Values estimated by a neural network for materials that may not exist

crystal; symmetry; system; theory; formation energy [eV]
Cs2Sc3AsPdS4; R3; neutral S monovacancy (V_{S}), sulfur-rich environment; ML-r2SCAN; 4.52
La6PdO12; R-3; neutral Pd monovacancy (V_{Pd}), palladium-rich environment; ML-r2SCAN; 5.42
SmRe5Ge2Pd4; P2; neutral Ge monovacancy (V_{Ge}), germanium-rich environment; ML-r2SCAN; 2.64
MgO; Pmmn; neutral Mg monovacancy (V_{Mg}), magnesium-rich environment; ML-r²SCAN+U; 8.80
MnPuO4; Cmmm; neutral O monovacancy (V_{O}), oxygen-rich environment; ML-r2SCAN; 3.13
CuNbO3; R-3c; neutral O monovacancy (V_{O}), oxygen-rich environment; ML-r2SCAN; 4.57
Sr3La6Al2O15; Pnnm; neutral La monovacancy (V_{La}), lanthanum-rich environment; ML-r2SCAN; 11.63
La4CuCr3Te12; P-1; neutral Te monovacancy (V_{Te}), tellurium-rich environment; ML-r2SCAN; 1.20
KCaO2; Cmcm; neutral O vacancy, O-rich; ML-r2SCAN; 0.95
Pd3Ca7; Im-3m; neutral Ca vacancy, Ca-rich; ML-r2SCAN; 1.21
RbZr2N3; P-3m1; neutral N vacancy, N-rich; ML-r2SCAN; 3.59
Hf3NbAl8; R3m; neutral Hf monovacancy (V_{Hf}), hafnium-rich environment; ML-r2SCAN; 2.14